Estimates from a network trained on simulations for real and hypothetical materials (not first-principles results).

* Y6B2NSe3 (C2/m): ML-r²SCAN bulk modulus K 89 GPa
* Ga3 Ir1 Nb6 Rh3 Ta2 Zn9 (No. 194): ML-r²SCAN bulk modulus K 179 GPa
* Ir1 Zn2 Zr2 (No. 12): ML-r²SCAN bulk modulus K 129 GPa
* Al1 Co1 Ni1 O4 (No. 2): ML-r2SCAN+U bulk modulus K 215 GPa
* Au8 Mg8 Pd2 Rh1 Zr2 (No. 63): ML-r2SCAN+rVV10 bulk modulus K 114 GPa
* Li2MgMnSn2O8 (P21): ML-r2SCAN+U bulk modulus K 127 GPa
* LaZn3Ga3 (P21/m): ML-r²SCAN bulk modulus K 74 GPa
* Co2 Fe5 Mn4 Te5 (No. 25): ML-r²SCAN bulk modulus K 76 GPa
* Sr2HfFe4Si4 (Immm): ML-r²SCAN bulk modulus K 77 GPa
* O5 Se1 Tl3 (No. 72): ML-r2SCAN+U bulk modulus K 29.5 GPa
* Ag1 Cr1 Ga15 Ir11 La6 (No. 107): ML-r²SCAN bulk modulus K 128 GPa
* C2 W1 Zn1 (No. 194): ML-r²SCAN bulk modulus K 250 GPa